Estimates, from a fitted model

# ML-estimated room-temperature thermal conductivity [W m⁻¹ K⁻¹]; ML-estimated Debye temperature [K]; ML-estimated volume per atom [Å^3]
Cu0.15Ag0.85NdS2 | 0.73, 260, 22
Er3CuGaS7 | 1.23, 290, 20
Cd0.9Hg0.1S | 3.61, 210, 25
NiCS3 | 4.72, 310, 16.6
TbZnSn | 9.7, 290, 23
W9.5Br0.5Sb29 | 5.2, 250, 23
NiGeTe3 | 2.22, 180, 26
La3TiAl5O14 | 2.41, 540, 12.0
LiBi2SbO6 | 1.65, 310, 13.2
RbAg5I6 | 0.164, 99, 35
Cs0.7Tl0.3Pb2Br5 | 0.255, 110, 33
BaWSN2 | 2.72, 250, 19.3
Nb2PdS6 | 13.0, 270, 19.0
Al0.82Ga0.18N | 25.0, 850, 10.6
SrMgGeS4 | 1.43, 300, 24
Yb2Ta4O13 | 3.62, 420, 12.1
Ca2.88Fe0.09Mn0.012Cd0.018Al2Si3O12 | 6.6, 810, 10.4
AuP5S14 | 2.50, 190, 26
ordered Ni2Sn0.75Ge0.25 | 22.0, 300, 13.2
RbHgAsSe3 | 0.426, 130, 30
rubidium calcium trichloride (RbCaCl3) | 1.56, 230, 30
H12C4Br2O3 | 1.51, 270, 10.3
InTiMn2 | 12.1, 340, 16.0
NK4K2AsO4 | 1.03, 270, 21
YNa(CO3)2 [C2/c] | 2.55, 460, 11.7
NaCu3Se3 | 4.97, 200, 19.5
MnAl1.9Ni0.1O4 | 7.5, 690, 10.0
K0.95Mg0.05Cl | 3.73, 230, 31
Cs3Ce2I6Cl3 | 0.487, 120, 43
Al4La6O15 | 4.11, 460, 13.5
Gd(NaO)3 | 3.05, 420, 14.8
Yb2KTe4 | 0.87, 140, 33